| Compound | Symmetry | Method | Remark | Estimated bandgap energy [eV] |
|---|---|---|---|---|
| KCrCdFePdF12 | P-31c, no. 163 | ML-hybrid DFT (HSE06) | - | 3.34 |
| Li4CdP2 | Cc, no. 9 | an ML model of an optimally tuned hybrid with spin-orbit coupling | - | 2.08 |
| SrFe(AsSe4)2 | C2/m, no. 12 | ML-hybrid DFT (HSE06) | - | 0.25 |
| Gd3TiO | Pnma | ML-hybrid DFT (HSE06) | - | 0.00 |
| PbP2O6 | Pbca, no. 61 | ML-hybrid DFT (HSE06) | - | 5.98 |
| Ca3MgBr2Cl6 | C2/m | ML-hybrid DFT (HSE06) | - | 6.30 |
| Er2Mo3Se12 | Ia-3d, no. 230 | ML-PBE0 | 4f levels left out | 1.61 |
| Mg5GeI12 | Pc, no. 7 | ML-hybrid DFT (HSE06) | - | 3.59 |
| CuAsSe2 | Pca21, no. 29 | ML-G0W0 with spin-orbit coupling | - | 0.64 |
| MgFe2S4 | Fm-3m, no. 225 | ML-GW (G₀W₀@r2SCAN) | - | 0.79 |
| Pb2AcAl3O8 | Pn-3m, no. 224 | ML-hybrid DFT (HSE06) | - | 4.28 |
| LaScO3 | Pnma, no. 62 | ML-G₀W₀@HSE06 with spin-orbit coupling | - | 6.87 |
| Li5NI2 | Immm, no. 71 | ML-hybrid DFT (HSE06) | - | 3.45 |
| Ra4Li3Gd4AgS12 | P21, no. 4 | ML-HSE06 with spin-orbit coupling | - | 2.62 |
| Hf9Ta3Ag4C4 | R-3m | ML-hybrid DFT (HSE06) | - | 0.00 |
| LiInTe2O8 | C2/c | ML-hybrid DFT (HSE06) | - | 3.01 |
| BiNiZn2O6 | R3, no. 146 | ML-hybrid DFT (HSE06) | - | 0.91 |
| C9H15NO7S | P1 | ML-HSE06+D3 | - | 5.83 |
| CuFeSeS | Pmm2 | ML-G0W0 with spin-orbit coupling | - | 0.67 |
| La3Bi2Se | P-3m1, no. 164 | ML-hybrid DFT (HSE06) | - | 0.00 |
| RbCuCeS3 | Cmcm, no. 63 | ML-hybrid DFT (HSE06) | - | 1.81 |
| CsBaF3 | R-3c, no. 167 | ML-hybrid DFT (HSE06) | - | 7.67 |
| P13H13NO | P-1 | ML-hybrid DFT (HSE06) | - | 2.83 |
| CsYO2 | R-3m | ML-G0W0 with spin-orbit coupling | - | 4.87 |
| SrReH9 | P21/m | ML-hybrid DFT (HSE06) | - | 5.19 |
| Mg4V3RuO11 | Cm, no. 8 | ML-HSEsol | - | 1.77 |
| In3Ga7Sb3Se19 | Pm, no. 6 | ML-hybrid DFT (HSE06) | - | 0.36 |
| Rb2BaGeTe4 | P-1 | ML-hybrid DFT (HSE06) | - | 1.65 |
| Sc4Ag2Ge3Se3O22 | C2/c | ML-GW (G₀W₀@r2SCAN) | - | 3.77 |
| C32H22CuF2N6S4 | C2/m, no. 12 | ML-hybrid DFT (HSE06) | - | 2.21 |
| K2Si3As6C3 | Ama2, no. 40 | ML-G0W0 with spin-orbit coupling | - | 2.11 |
| La2(SO3)3 | P21/c, no. 14 | ML-hybrid DFT (HSE06) | - | 5.58 |